However they are worded, all statements below give machine-learned estimates of the named method's results, not calculations or measurements. Some random noise has been added.

The value we adopt for the surrogate r2SCAN+rVV10 work of separation (relaxed, with the impurity staying on whichever surface gives the lower energy) of Au (111) on K-terminated KMgF₃ (001) with 5.3e14 oxygen atoms per square centimetre where the two meet (remark: this method failed a lab check: a work of adhesion's change between two substrates) is 0.3 J m⁻².
The surrogate r2SCAN+rVV10 prediction for the impurity-modified work of separation of the In (101)/YF₃ (111) boundary decorated with an amount of silicon equivalent to 1.23 ML (remark: this method failed a lab check: a work of adhesion's change between two substrates) is 0.60 J m⁻².
In surrogate DFT (r2SCAN), the film-substrate work of separation (including relaxation, with the impurity remaining on the surface where it is more stable) associated with Tl (0001) on baddeleyite-structured ZrO₂ (-111) with an amount of carbon equivalent to 1.42 ML trapped beneath the film (remark: not checked against measurements) is 0.2 J m⁻².
The surrogate r2SCAN+rVV10 number for the relaxed separation energy per unit area of LaPO₄ (010) covered first with boron at 9.3 atoms per nm² and then with W (110) (remark: this method failed a lab check: a work of adhesion's change between two substrates) is 0.8 J m⁻².
Using surrogate r2SCAN+rVV10, we find that the work of separation (relaxed separated slabs minus the joined interface, per unit area, with the impurity on its preferred side) for Mg (0001) on YF₃ (010) with 6.3 carbon atoms per square nanometre trapped beneath the film (remark: this method failed a lab check: a work of adhesion's change between two substrates) is 0.3 J m⁻².
